# Machine-learning estimates (not first-principles results)

We ran ML-r2SCAN on NbSnNaO5 (Cm) and found that its E_form is -2.35 eV per atom.